cubic Lu4AlV3Ni4 (F-43m, #216) was studied in ML-r²SCAN, where its bulk modulus B equals 107 GPa. Within ML-r²SCAN, Hf2ScNbC4 (P2/m) is found to have a bulk modulus B of 241 GPa. Within ML-r²SCAN+U, monoclinic ZrNi2Bi6O15 (P2, #3) is found to have a bulk modulus B of 106 GPa. trigonal K3Rb(SeO4)2 (P-3m1, #164) was studied in ML-r²SCAN, where its bulk modulus B equals 30.5 GPa. Within ML-r²SCAN, orthorhombic In5Au2 (Pbcn, #60) is found to have a bulk modulus B of 62 GPa. Within ML-r²SCAN+rVV10, tetragonal La2Sc2CSb2 (I4/mmm, #139) is found to have a bulk modulus B of 76 GPa. orthorhombic mercury(II) metavanadate (HgV2O6) (Cmce, #64) was studied in ML-r²SCAN, where its bulk modulus B equals 44.8 GPa. rhombohedral Sc4Co3Rh (R-3m, #166) was studied in ML-r²SCAN, where its bulk modulus B equals 110 GPa. Sr3Y4Al5Cu4Pd12 (P-6m2) was studied in ML-r²SCAN, where its bulk modulus B equals 94 GPa. orthorhombic Li2NbVGa4N8 (Pmn21, #31) was studied in ML-r²SCAN, where its bulk modulus B equals 147 GPa. Within ML-GGA-PBEsol, hexagonal CuSb (P63/mmc, #194) is found to have a bulk modulus B of 98 GPa. rhombohedral LiBi3As2 (R-3m, #166) was studied in ML-r²SCAN+rVV10, where its bulk modulus B equals 36.3 GPa.